## half-Heusler SnCuMg
ML-DFT (r2SCAN) results
resistivity at 300 K: 6 μΩ cm

## Ti2AuGa2 (C2)
ML-DFT (PBEsol) results
resistivity at 300 K: 85 μΩ cm

## Hf6GePC4 (P4/m)
ML-DFT (r2SCAN) results
resistivity at 300 K: 26 μΩ cm

## In4BiTe3 (Pm-3m, No. 221)
ML-DFT (r2SCAN) results
resistivity at 300 K: 26 μΩ cm

## SnGa2Zn (Cmcm, No. 63)
ML-DFT (r2SCAN) results
resistivity at 300 K: 16 μΩ cm

## LaPd4ZnAl2 (R-3m)
ML-DFT (r2SCAN) results
resistivity at 300 K: 19 μΩ cm

## Co3Fe5Ti3B9 (P2221, No. 17)
ML-DFT (r2SCAN) results
resistivity at 300 K: 71 μΩ cm

## NiTa5Nd2B5As4 (P1, No. 1)
ML-DFT (r2SCAN) results
resistivity at 300 K: 57 μΩ cm

## Be5Zr4Si3 (P2/m, No. 10)
ML-DFT (PBEsol) results
resistivity at 300 K: 19 μΩ cm

## InZnLu (P63/mmc, No. 194)
ML-DFT (r2SCAN) results
resistivity at 300 K: 21 μΩ cm

## Hf3FeSi6Ru2 (Immm)
ML-DFT (r2SCAN) results
resistivity at 300 K: 70 μΩ cm

## YPd2Al (Fm-3m)
ML-DFT (r2SCAN) results
resistivity at 300 K: 32 μΩ cm

## CrSeS (P21/m, No. 11)
ML-DFT (r2SCAN) results
resistivity at 300 K: 81 μΩ cm

## Au4Mo (I4/m, No. 87)
ML-DFT (PBEsol) results
resistivity at 300 K: 23 μΩ cm

## Ir7Co (Pbam)
ML-DFT (PBEsol) results
resistivity at 300 K: 16 μΩ cm

## SnTaCo2 (Fm-3m, No. 225)
ML-PBEsol + SOC results
resistivity at 300 K: 61 μΩ cm

## MgBa4 (C2/m, No. 12)
ML-PBEsol + SOC results
resistivity at 300 K: 112 μΩ cm

## Pt2Ni6Fe (I4/mmm, No. 139)
ML-DFT (PBEsol) results
resistivity at 300 K: 3.6 μΩ cm

## Fe6Al2MnSi9 (P-43m, No. 215)
ML-PBEsol + SOC results
resistivity at 300 K: 45 μΩ cm

## NiPt2 (P63/mmc)
ML-DFT (r2SCAN) results
resistivity at 300 K: 8 μΩ cm

## NiZr6Sb2 (P-62m, No. 189)
ML-PBEsol + SOC results
resistivity at 300 K: 50 μΩ cm

## Cr3RuCa (Pmma, No. 51)
ML-PBEsol + SOC results
resistivity at 300 K: 79 μΩ cm

## RhTiMg (I213, No. 199)
ML-PBEsol + SOC results
resistivity at 300 K: 77 μΩ cm

## Ti5CrIn2 (I4/mcm)
ML-DFT (r2SCAN) results
resistivity at 300 K: 132 μΩ cm